Machine-learning estimates, not calculations

With surrogate r2SCAN+rVV10, we obtain for tetragonal WSi₂(110) grown on cubic MgAg(100) a work of separation of 2.4 J/m^2.
With surrogate r2SCAN+rVV10, we obtain for the interface between Ca(001) and LaAlO₃(101̄4) (rhombohedral perovskite structure) (remark: this method failed a lab check: a work of adhesion's change between two substrates) a work of separation of 1.19 J/m^2.
Calculations on TiAl3-type NbGa₃(101) grown on cubic Li₂Se(111) with surrogate r2SCAN+rVV10 (remark: this method failed a lab check: work of separation) yield a work of separation of 0.81 J/m^2.
With surrogate r2SCAN+rVV10, we obtain for monoclinic TaSe₃(101̄) grown on cubic CuBr(111)A (remark: this method failed a lab check: work of separation) a work of separation of 0.35 J/m^2.
Calculations on rhombohedral PtTe(0001) grown on hexagonal MnSb(101̄1) with surrogate r2SCAN+rVV10 yield a work of separation of 1.05 J/m^2.
Calculations on B35 CoSn(202̄1) grown on hexagonal TaB₂(0001) with surrogate r2SCAN+rVV10 yield a work of separation of 3.94 J/m^2.
With surrogate r2SCAN+rVV10, we obtain for Pm-3m SrMg(111) on P63/mcm Mn5Ge3(10-10) a work of separation of 1.92 J/m^2.
With surrogate r2SCAN+rVV10, we obtain for cubic NiMnSb(111) grown on monoclinic TaTe₂(201̄) a work of separation of 1.34 J/m^2.